film of hexagonal Pt₂Si₃ (0001) on orthorhombic BaAg₂ (112) by ML-r²SCAN+rVV10 (remark: this method failed a lab check) => ideal work of separation (W_sep) 2.01 J m-2
P6/mmm NbAu2(10-10) on Ibam Na3AgO2(001) by ML-r²SCAN+rVV10 (remark: this method failed a lab check) => ideal work of separation (W_sep) 2.43 J m-2